# Output of a DFT surrogate for real and hypothetical materials (not first-principles results)

crystal  symmetry  case  method  remark  result
ordered Ba1.5Sr0.5MgTe3  #12  (100) slab, from the bulk band edges  ML-r2SCAN+rVV10  -  ionization potential 4.57 eV
Ir(111)/LiCl(001) stack  -  -  ML-r2SCAN+rVV10  this method failed a lab check  W_sep 0.47 J m-2
Pm-3m Ti3AlC(100) on C2/c SrGeO3(11-1), fit 2  -  -  ML-r2SCAN+rVV10 with HSE06 band edges  this method failed a lab check  electron Schottky barrier 0.51 eV
Y0.64Si0.26Mg0.1Ox glass  -  -  ML-r2SCAN meta-GGA  a learned potential made the glass  estimated band gap (tail states included) 4.34 eV